Properties predicted by machine learning:

With ML-HSE06, we obtain for a N atom occupying a Se lattice site (N_Se) in ZnIn2TeSe3 (P1) (remark: further charges may be stable) a (0/-) charge transition level above the VBM of 0.58 eV.

Calculations on amorphous 50.6SiO2–20.5B2O3–28.9TiO2 (mol%) with ML-r2SCAN (remark: a learned potential made the glass) yield a static k value of 5.69.

Calculations on Co on Zr's site in ZnZrN2 (P3m1) with ML-r2SCAN with HSE06 band edges (remark: further charges may be stable) yield a (0/-) charge transition level above the VBM of 0.69 eV.

With ML-HSE06, we obtain for Sr3ScAs3 (Cmce) an ε_inf of 7.17.

Calculations on the (221) surface of Sc5Bi (Cmmm) with ML-r2SCAN yield an adsorption energy E_ads of Cl at the r2SCAN level of -3.37 eV.

With ML-r2SCAN, quasi-harmonic to first order, we obtain for Sc2RuAl (P4/mmm) a direction-averaged linear expansion coefficient αL(300 K) computed with the r2SCAN functional of 9.2 10⁻⁶/K.

With ML-r2SCAN+rVV10, we obtain for Ge14H11AsO2 (P-1) an electron band mass of 0.59 m_0.

With ML-HSE06 with spin–orbit coupling, we obtain for AuN2Te (P-1) a hole effective mass mp* of 0.80 m_0.

With ML-r2SCAN, we obtain for PdHf15N8 (Imm2) a G of 105 GPa.

With ML-r2SCAN+rVV10 with HSE06 band edges, we obtain for an As atom occupying a Si lattice site (As_Si) in SiS2 (P21/c) (remark: further charges may be stable) a (0/-) charge transition level above the VBM of 2.17 eV.

Calculations on amorphous Si32As9Te50Se9 with ML-r2SCAN+rVV10 (remark: a learned potential made the glass) yield a modulus of elasticity in tension of 17.7 GPa.

Calculations on Tc2FeSn3(001) (Cmmm) with ML-RPBE yield a hydrogen adsorption energy calculated with the RPBE functional of -0.75 eV.

With ML-r2SCAN, we obtain for the (0001) surface of BaLaPd2Zn2 (P-3m1) a surface formation energy of 0.71 J m-2.

Calculations on Ba2SrCaSi4F24 (P-1) with ML-r2SCAN yield a predicted bandgap energy of 7.71 eV.

With ML-r2SCAN, we obtain for amorphous 72.6TiO2–22.1MgO–5.3Bi2O3 (mol%) (remark: a learned potential made the glass) a static k value of 27.2.

Calculations on As vacancy hopping in Al9O12(AsO4) (P3) (ion charge: 2, path: the easiest) with ML-HSE06 on a learned potential's paths yield a diffusion barrier of 2.83 eV.

Calculations on MgTe(10-10) [P63mc]/Tl(110) [Fm-3m] with ML-r2SCAN+rVV10 with HSE06 band edges yield a valence band offset (film relative to the substrate) of -1.04 eV.

With ML-r2SCAN+rVV10, we obtain for 2L-Ta2CdSe6 (remark: this method failed a lab check) an interlayer separation energy of 0.316 J m-2.

With ML-r2SCAN+rVV10 on a learned potential's paths, we obtain for Te vacancy hopping in Sb8Te9 (R-3m) (path: the easiest) a diffusion barrier of 1.12 eV.

With ML-HSE06, we obtain for YH3 (Fm-3m) a predicted bandgap energy of 0.00 eV.

Calculations on La3Y3Al4Ga2Pt6 (R3m) with ML-r2SCAN yield a formation enthalpy of -1.11 eV per atom.

With ML-r2SCAN, quasi-harmonic to first order, we obtain for Th7TiSi8O32 (P-6m2) a direction-averaged linear expansion coefficient αL(300 K) computed with the r2SCAN functional of 2.6 10⁻⁶/K.

With ML-r2SCAN+U, we obtain for a (11-20)-oriented surface of corkite (PbFe3(PO4)(SO4)(OH)6) (from the bulk band edges) an IP of 7.33 eV.

Calculations on amorphous La32Ti36Ca26W6 with ML-r2SCAN (remark: a learned potential made the glass) yield a density ρ of 4.57 g/cm^3.

Calculations on a Pb atom occupying a Bi lattice site (Pb_Bi) in Bi2MoO6 (Aea2) with an ML model of the study of a defect (r2SCAN, against HSE06's band edges) (remark: further charges may be stable) yield a defect formation enthalpy at mid-gap EF under the growth conditions most favourable to the defect of 0.65 eV.

Calculations on Ti migration by the vacancy mechanism in Ti11Rh4 (Fm-3m) (path: the easiest) with ML-r2SCAN on a learned potential's paths yield a diffusion barrier of 0.62 eV.

Calculations on the junction between Al0.625Ga0.375As and AlAs (substrate: Ge(110)) with ML-HSE06 with spin–orbit coupling (remark: this method failed a lab check) yield a conduction band offset (second layer relative to the first layer) of -0.21 eV.

With ML-HSE06, we obtain for LaCSbO6 (Cc) an ε_inf of 3.25.

Calculations on Se5H6Te7Nb (P21) with ML-HSE06 yield a predicted bandgap energy of 1.02 eV.

With ML-r2SCAN+rVV10, we obtain for La2Sn2O5 (Cmme) a predicted bandgap energy of 1.53 eV.

With ML-r2SCAN, we obtain for La3BiTe6(110) (Cmc21) a surface formation energy of 0.33 J m-2.

With ML-r2SCAN with HSE06 band edges, we obtain for interstitial O in Sr2Al2O5 (Ima2) (remark: further charges may be stable) a (0/-) charge transition level above the VBM of 1.29 eV.